Machine-learning estimates, not calculations

According to ML-estimated r²SCAN+rVV10, LaInO₃(100)/Sr₂Ta₂O₇(010) has an ideal work of separation (W_sep) of 1.16 J/m2.

At the ML-estimated r²SCAN+rVV10 level, RbDyO₂(10-14)/Ba₃SiO₅(112) shows an ideal work of separation (W_sep) of 0.69 J/m2.

According to ML-estimated r²SCAN+rVV10, Fddd Ag2SO4(011) on Pm-3m KZnF3(110) has an ideal work of separation (W_sep) of 0.75 J/m2.

According to ML-estimated r²SCAN+rVV10, Hf₅Ge₃(10-11)/RbTbS₂(10-14) (remark: this method failed a lab check: work of separation) has an ideal work of separation (W_sep) of 1.58 J/m2.

At the ML-estimated r²SCAN+rVV10 level, body-centered cubic W(100)/Li₂S(110) (remark: this method failed a lab check: work of separation) shows an ideal work of separation (W_sep) of 1.43 J/m2.

At the ML-estimated r²SCAN+rVV10 level, BaAg₂(011)/Mo₂C(101) shows an ideal work of separation (W_sep) of 1.96 J/m2.

At the ML-estimated r²SCAN+rVV10 level, LiPd(10-11)/YCo₅(10-10) shows an ideal work of separation (W_sep) of 2.93 J/m2.

At the ML-estimated r²SCAN+rVV10 level, Au(111) on NaF(110) (rock salt type) (remark: this method failed a lab check: a work of adhesion's change between two substrates) shows a separation work of 0.5 J/m2.